# Learned estimates of DFT results for known or invented materials

With an ML model of the study of adsorption in HSE06+D4 (starting from r2SCAN's structures), we obtain for a (10-1)-oriented Eu3(BO3)2 surface (space group C2/c, #15) a HSE06-D4 E_ad of H of 0.01 eV. Calculations on a (210)-oriented Hf9Ga10Fe3Cu5 surface (space group Pnma, #62) with ML-BEEF-vdW, on RPBE's structures yield an adsorption energy ΔE_O calculated with the BEEF-vdW functional of -2.54 eV. With ML-DFT (r2SCAN), we obtain for a (201)-oriented Mg2Co2In surface (space group P4/mbm, #127) a r²SCAN adsorption energy of H of -0.66 eV. Calculations on a (110)-oriented TiGa5Co3N3 surface (space group P4mm, #99) with ML-RPBE yield a N adsorption energy (RPBE) of 0.31 eV. With ML-DFT (r2SCAN), we obtain for the (011) surface of C2MnSi6 (space group C222) a r2SCAN-calculated adsorption energy E_ads for OH of -1.33 eV. Calculations on a (01-12)-oriented FeAsO4 surface (space group P3_121, #152) with an ML model of the study of adsorption in HSE06 (starting from r2SCAN's structures) yield a DFT-HSE06 adsorption energy of atomic sulfur of 0.88 eV. With ML-RPBE, we obtain for the (112) surface of YCuGe2 (space group P4/nmm) a H adsorption energy (RPBE) of -0.17 eV. Calculations on a (031)-oriented Ta2Cr2GaIr5 surface (space group Cmcm, #63) with ML-RPBE yield a S adsorption energy (RPBE) of -2.24 eV.